ML-r2SCAN gives MgNi₃Ga₂ (P3̄m1, #164) a plasma frequency along the direction where it is highest of 6.44 eV.
ML-r2SCAN gives Au6MgSn (I4/mmm) a plasma frequency along the direction where it is highest of 7.06 eV.
ML-r2SCAN predicts that MgAu8 (I4/mmm) has a plasma frequency along the direction where it is highest of 7.48 eV.
ML-r2SCAN gives Ca₂Ni₂Ag₃ (C2/m, #12) a plasma frequency along the direction where it is highest of 4.21 eV.
ML-r2SCAN gives Y₄SeRu₃ (P4₂/mmc, #131) a plasma frequency along the direction where it is highest of 4.97 eV.
ML-r2SCAN predicts that Ba₆RhBiAg (P3̄1c, #163) has a plasma frequency along the direction where it is highest of 1.66 eV.
ML-r²SCAN+rVV10 predicts that Li₆Sc₅In₆Sn₅ (P4̄2m, #111) has a plasma frequency along the direction where it is highest of 3.37 eV.
ML-r2SCAN gives Sc₆CrRh₅ (Immm, #71) a plasma frequency along the direction where it is highest of 3.46 eV.
ML-r2SCAN gives Mn3Co7Si2 (Immm) a plasma frequency along the direction where it is highest of 3.70 eV.
ML-r2SCAN predicts that Al8NiSb2 (C2/m) has a plasma frequency along the direction where it is highest of 5.43 eV.
ML-r2SCAN gives Er2NiPt2Zn (Ibam) a plasma frequency along the direction where it is highest of 3.70 eV.
ML-r2SCAN predicts that SrRh₂Sb₈ (Pbam, #55) has a plasma frequency along the direction where it is highest of 2.40 eV.
ML-r2SCAN predicts that Zr₂V₃Si (P6₃/mmc, #194) has a plasma frequency along the direction where it is highest of 2.15 eV.
ML-r2SCAN predicts that Al₅B₁₀Pd₉ (R3̄, #148) has a plasma frequency along the direction where it is highest of 3.36 eV.
ML-r2SCAN predicts that PdHfAl (I4mm, #107) has a plasma frequency along the direction where it is highest of 4.58 eV.
ML-r2SCAN predicts that Sc3NiGa3Ir2 (P-62m) has a plasma frequency along the direction where it is highest of 4.90 eV.
ML-r2SCAN gives SbVPd6 (P4/mmm) a plasma frequency along the direction where it is highest of 3.15 eV.
ML-r2SCAN predicts that AgSc₆Zn₂ (C2/m, #12) has a plasma frequency along the direction where it is highest of 2.70 eV.
ML-r2SCAN predicts that Ba3Mg2As4 (C2/m) has a plasma frequency along the direction where it is highest of 0.82 eV.
ML-r2SCAN predicts that Mg₃AgS (Pma2, #28) has a plasma frequency along the direction where it is highest of 5.23 eV.
ML-r2SCAN predicts that PdAu₂ (Cmcm, #63) has a plasma frequency along the direction where it is highest of 6.78 eV.
ML-r2SCAN gives PtSi (Pmmn, #59) a plasma frequency along the direction where it is highest of 5.45 eV.
ML-r2SCAN gives Ti₃Ni₂Ir (Cmmm, #65) a plasma frequency along the direction where it is highest of 3.77 eV.
ML-r2SCAN gives Pa2TaAl8Rh31 (P-3) a plasma frequency along the direction where it is highest of 3.40 eV.